compound; space group; system; theory; γ_surf [J/m^2]
orthorhombic magnesium barium cadmium selenide Mg2BaCdSe4; C222_1, no. 20; (101) face; ML-r²SCAN; 0.47
tetragonal iridium selenide IrSe2; P4_2/mnm, no. 136; (210) face; ML-r²SCAN; 0.73
rhombohedral O1 S4 Sr5; R-3m, no. 166; (01-15) face; ML-r2SCAN+rVV10; 0.74
monoclinic Mg8Rh2Pd intermetallic; C2/m, no. 12; (20-1) face; ML-r²SCAN; 0.99